Within ML-HSE06 with spin–orbit coupling, the interface of AlSb with CdS, coherently strained to (001)-oriented InP (remark: this method failed a lab check) is found to have a hole barrier from AlSb into CdS of 1.89 eV.
the interface of Ge with Al0.625Ga0.375As0.375P0.625, coherently strained to (001)-oriented GaAs was studied in ML-HSE06 with spin–orbit coupling (remark: this method failed a lab check), where its hole barrier from Ge into Al0.625Ga0.375As0.375P0.625 equals 1.17 eV.
InAs0.375P0.625/In0.9375Al0.0625As on GaAs0.75Sb0.25(001) was studied in ML-HSE06 with spin–orbit coupling (remark: this method failed a lab check), where its hole barrier from InAs0.375P0.625 into In0.9375Al0.0625As equals -0.30 eV.
In0.375Ga0.625As/Al0.125Ga0.875Sb on InP(001) was studied in ML-HSE06 with spin–orbit coupling (remark: this method failed a lab check), where its hole barrier from In0.375Ga0.625As into Al0.125Ga0.875Sb equals -0.73 eV.
Within ML-HSE06 with spin–orbit coupling, the interface of Al0.125Ga0.875As0.625Sb0.375 with AlxGa1−xAs (x = 0.5), coherently strained to (001)-oriented In0.25Ga0.75As (remark: this method failed a lab check) is found to have a hole barrier from Al0.125Ga0.875As0.625Sb0.375 into Al0.5Ga0.5As of 0.60 eV.
the interface of InxAl1−xN (x = 0.375) with ZnO, coherently strained to (0001)-oriented AlN was studied in ML-HSE06 with spin–orbit coupling (remark: this method failed a lab check), where its hole barrier from In0.375Al0.625N into ZnO equals -0.01 eV.
the interface of In0.625Ga0.375As0.5P0.5 with GaAs, coherently strained to (001)-oriented GaP was studied in ML-HSE06 with spin–orbit coupling (remark: this method failed a lab check), where its hole barrier from In0.625Ga0.375As0.5P0.5 into GaAs equals -0.06 eV.
Within ML-HSE06 with spin–orbit coupling, the interface of Hg0.25Mg0.75S0.0625Te0.9375 with In0.5Al0.4375Ga0.0625P0.8125Sb0.1875, coherently strained to (110)-oriented Zn0.1875Mg0.8125Se (remark: this method failed a lab check) is found to have a hole barrier from Hg0.25Mg0.75S0.0625Te0.9375 into In0.5Al0.4375Ga0.0625P0.8125Sb0.1875 of 0.06 eV.
Within ML-HSE06 with spin–orbit coupling, the interface of GaAs with In0.9375Ga0.0625As0.625P0.375, coherently strained to (001)-oriented In0.1875Al0.8125As (remark: this method failed a lab check) is found to have a hole barrier from GaAs into In0.9375Ga0.0625As0.625P0.375 of 0.01 eV.
Within ML-HSE06 with spin–orbit coupling, the interface of CdS1−xSex (x = 0.625) with AlxGa1−xSb (x = 0.0625), coherently strained to (001)-oriented GaSb (remark: this method failed a lab check) is found to have a hole barrier from CdS0.375Se0.625 into Al0.0625Ga0.9375Sb of -1.53 eV.
Within ML-HSE06 with spin–orbit coupling, Al0.125Ga0.875Sb/AlSb on InP(001) (remark: this method failed a lab check) is found to have a hole barrier from Al0.125Ga0.875Sb into AlSb of 0.41 eV.
the interface of InxGa1−xAs (x = 0.125) with Al0.3125Ga0.6875As0.4375P0.5625, coherently strained to (110)-oriented Si0.03125Ge0.96875 was studied in ML-HSE06 with spin–orbit coupling (remark: this method failed a lab check), where its hole barrier from In0.125Ga0.875As into Al0.3125Ga0.6875As0.4375P0.5625 equals 0.45 eV.
the interface of Si1−xGex (x = 0.75) with Al0.875Ga0.125As0.75P0.25, coherently strained to (110)-oriented Ge was studied in ML-HSE06 with spin–orbit coupling (remark: this method failed a lab check), where its hole barrier from Si0.25Ge0.75 into Al0.875Ga0.125As0.75P0.25 equals 1.06 eV.
Within ML-HSE06 with spin–orbit coupling, Hg0.125Zn0.875Se0.9375Te0.0625/In0.9375Ga0.0625As0.3125P0.6875 on ZnSe0.9375Te0.0625(001) (remark: this method failed a lab check) is found to have a hole barrier from Hg0.125Zn0.875Se0.9375Te0.0625 into In0.9375Ga0.0625As0.3125P0.6875 of -0.47 eV.
the interface of AlxGa1−xAs (x = 0.125) with AlAs, coherently strained to (001)-oriented Al0.4375Ga0.5625P was studied in ML-HSE06 with spin–orbit coupling (remark: this method failed a lab check), where its hole barrier from Al0.125Ga0.875As into AlAs equals 0.54 eV.
the interface of MgTe with InSb, coherently strained to (001)-oriented CdTe was studied in ML-HSE06 with spin–orbit coupling (remark: this method failed a lab check), where its hole barrier from MgTe into InSb equals -1.43 eV.
Within ML-HSE06 with spin–orbit coupling, the interface of AlxGa1−xP (x = 0.125) with GaAs1−xPx (x = 0.5625), coherently strained to (110)-oriented GaAs (remark: this method failed a lab check) is found to have a hole barrier from Al0.125Ga0.875P into GaAs0.4375P0.5625 of -0.23 eV.
the interface of Al0.125Ga0.875As0.375Sb0.625 with In0.1875Al0.8125As0.5Sb0.5, coherently strained to (001)-oriented GaAs0.375Sb0.625 was studied in ML-HSE06 with spin–orbit coupling (remark: this method failed a lab check), where its hole barrier from Al0.125Ga0.875As0.375Sb0.625 into In0.1875Al0.8125As0.5Sb0.5 equals 0.39 eV.
Within ML-HSE06 with spin–orbit coupling, the interface of MgTe with Hg0.25Cd0.75S0.0625Te0.9375, coherently strained to (110)-oriented MgSe0.1875Te0.8125 (remark: this method failed a lab check) is found to have a hole barrier from MgTe into Hg0.25Cd0.75S0.0625Te0.9375 of -0.89 eV.
the interface of Al0.0625Ga0.9375As0.3125P0.6875 with In0.1875Al0.375Ga0.4375As, coherently strained to (110)-oriented Sn was studied in ML-HSE06 with spin–orbit coupling (remark: this method failed a lab check), where its hole barrier from Al0.0625Ga0.9375As0.3125P0.6875 into In0.1875Al0.375Ga0.4375As equals 0.07 eV.
Within ML-HSE06 with spin–orbit coupling, the interface of InP with AlxGa1−xAs (x = 0.4375), coherently strained to (001)-oriented InP (remark: this method failed a lab check) is found to have a hole barrier from InP into Al0.4375Ga0.5625As of -0.38 eV.
the interface of GaP with InxGa1−xAs (x = 0.625), coherently strained to (001)-oriented GaP was studied in ML-HSE06 with spin–orbit coupling (remark: this method failed a lab check), where its hole barrier from GaP into In0.625Ga0.375As equals -0.92 eV.
the interface of Si1−xGex (x = 0.3125) with Si1−xGex (x = 0.84375), coherently strained to (001)-oriented Si0.75Ge0.25 was studied in ML-HSE06 with spin–orbit coupling (remark: this method failed a lab check), where its hole barrier from Si0.6875Ge0.3125 into Si0.15625Ge0.84375 equals -0.56 eV.
the interface of GaSb with MgS1−xTex (x = 0.5), coherently strained to (001)-oriented GaSb was studied in ML-HSE06 with spin–orbit coupling (remark: this method failed a lab check), where its hole barrier from GaSb into MgS0.5Te0.5 equals 1.70 eV.
Within ML-HSE06 with spin–orbit coupling, the interface of Ge with GaAs1−xPx (x = 0.9375), coherently strained to (001)-oriented AlAs0.4375P0.5625 (remark: this method failed a lab check) is found to have a hole barrier from Ge into GaAs0.0625P0.9375 of 1.06 eV.
Within ML-HSE06 with spin–orbit coupling, the interface of In0.4375Ga0.5625As0.1875P0.8125 with HgxCd1−xS (x = 0.3125), coherently strained to (001)-oriented GaAs (remark: this method failed a lab check) is found to have a hole barrier from In0.4375Ga0.5625As0.1875P0.8125 into Hg0.3125Cd0.6875S of 0.64 eV.
Al0.3125Ga0.6875Sb/In0.3125Al0.625Ga0.0625As0.375Sb0.625 on InAs(001) was studied in ML-HSE06 with spin–orbit coupling (remark: this method failed a lab check), where its hole barrier from Al0.3125Ga0.6875Sb into In0.3125Al0.625Ga0.0625As0.375Sb0.625 equals 0.33 eV.
the interface of AlxGa1−xAs (x = 0.5625) with AlxGa1−xAs (x = 0.4375), coherently strained to (001)-oriented GaAs was studied in ML-HSE06 with spin–orbit coupling (remark: this method failed a lab check), where its hole barrier from Al0.5625Ga0.4375As into Al0.4375Ga0.5625As equals -0.07 eV.
Within ML-HSE06 with spin–orbit coupling, the interface of ZnSe with GaAs1−xSbx (x = 0.4375), coherently strained to (001)-oriented InP (remark: this method failed a lab check) is found to have a hole barrier from ZnSe into GaAs0.5625Sb0.4375 of -1.13 eV.
Within ML-HSE06 with spin–orbit coupling, the interface of Ge with AlxGa1−xSb (x = 0.25), coherently strained to (001)-oriented GaAs (remark: this method failed a lab check) is found to have a hole barrier from Ge into Al0.25Ga0.75Sb of -0.40 eV.
the interface of Si1−xGex (x = 0.46875) with GaAs1−xPx (x = 0.4375), coherently strained to (001)-oriented AlP was studied in ML-HSE06 with spin–orbit coupling (remark: this method failed a lab check), where its hole barrier from Si0.53125Ge0.46875 into GaAs0.5625P0.4375 equals 0.29 eV.
Within ML-HSE06 with spin–orbit coupling, the interface of CdSe with CdS1−xTex (x = 0.375), coherently strained to (001)-oriented Al0.125Ga0.875Sb (remark: this method failed a lab check) is found to have a hole barrier from CdSe into CdS0.625Te0.375 of -0.32 eV.